Provenance: each value below was estimated by a machine-learned model emulating the named method, and none was calculated or measured. Some random noise has been added.

Here the relaxed separation work for B-ended NbB2(0001) (aluminium diboride structure) coated with Be(0001), with 10.3 atoms/nm² of N at the boundary (remark: this method has passed no lab check, and failed one on pairs that react) is given by surrogate r2SCAN+rVV10 as 0.5 J/m2.
Within the surrogate r2SCAN approximation, the work of separation for a layer of Pt(111) on a substrate of rutile-type RuO2(100) with Cl at 0.20 monolayer coverage sandwiched between them (remark: not checked against measurements) takes the value 0.46 J/m².
Q: What is the surrogate HSE06 neutral-state binding energy for S occupying one Ge site immediately neighbouring interstitial Ta in SiGe (F-43m)? A: 1.9 eV.
For the Al(111)/C49-type HfSi2(101) junction incorporating B at a dose of 5.3e14 cm^-2 (remark: this method has passed no lab check, and failed one on pairs that react), the relaxed film-substrate work of separation expected from surrogate r2SCAN+rVV10 is 2.14 J/m2.
For the dopant-decorated vacancy B2Bi2V in Si, the total association energy (energy released when the vacancy and all dopants come together, all species neutral) at the surrogate HSE06 level of theory is about 5.4 eV.
The surrogate HSE06 functional places the defect binding energy (pair and separate parts all uncharged, positive means bound) for the 1NN complex of the H interstitial with Nb on the Ge sublattice in SiGe, ordered as zinc blende (the real alloy is random) at about 1.66 eV.
The surrogate r2SCAN functional places the best-site segregation energy (interface minus semiconductor interior) for the C interstitial at the plane of contact between Pt2Si (ThH2 type) and SiGe(110) (remark: an idealized interface) at -0.64 eV.
The predicted relaxed interfacial work of separation for Ag(111) bonded to Ti-ended 211 MAX-type Ti2AlC(0001) with 4.7e14 atoms/cm² of O in between (remark: not checked against measurements), using surrogate r2SCAN, is about 1.34 J/m².
